Estimates, from a fitted model

For each compound: ML-estimated band gap [eV]; ML-estimated high-frequency dielectric constant; ML-estimated Debye temperature θ_D [K]; ML-estimated static dielectric constant
NaSb₀.₉₈Bi₀.₀₂S₂ = 1.57 7.3 230 28.3
Li4.8Ga0.2TeO6 = 4.62 3.08 570 10.3
Cl₃La₁₃S₁₇ = 3.15 6.0 280 16.7
Br₃La₂ = 0.73 7.1 170 11.3
Rb1.8Tl0.2PS3 = 2.95 3.78 170 8.0
RbLiTe = 3.01 4.17 180 8.1
Al₀.₇₇In₀.₂₃As₀.₄₇Sb₀.₅₃ = 1.48 9.9 290 12.4
Cs2Zr3HgGe2S12 = 2.42 5.5 230 18.7
Ba₀.₁₂Eu₀.₈₈TiO₃ = 1.72 6.4 520 94
Cs₄Rb₃Te₀.₂S₁₃.₈ = 2.39 3.79 150 7.0
Sc₂ZnSe₂.₃S₁.₇ = 1.61 6.6 300 14.4
SnBrCl0.5H0.5 = 2.65 4.81 140 12.2
Rb₀.₃Cs₀.₇ErZnTe₃ = 1.75 6.2 150 11.7
NaGa₀.₉₉Al₀.₀₁Se₂O₆ (Pnma) = 5.28 3.24 370 8.6
NaEuS₁.₆Se₀.₄ = 1.63 5.5 240 11.2
NiPb₃S₇ = 0.96 10.5 200 31.8
Cl₃N₁₀P₄Rb₁₃ = 3.01 2.97 200 8.2
Al₄S₇Sr = 4.10 4.58 330 11.8
K₀.₈Rb₀.₂Lu₇Se₁₁ = 1.88 6.1 200 14.1
Cs₂.₁Li₀.₉InSe₃ (P2₁3) = 2.72 4.18 150 8.5
As₃Cs₃Na₂S₂₀Si₅ = 2.77 4.31 210 8.8
Ca₂PtS₄ (Pnma) = 1.38 6.2 290 11.9
Ba₂YB₂O₆S₀.₀₂Cl₀.₉₈ = 5.38 3.10 340 10.2
Tl₀.₂₇Cs₀.₇₃PbI₃ = 2.00 5.3 98 17.6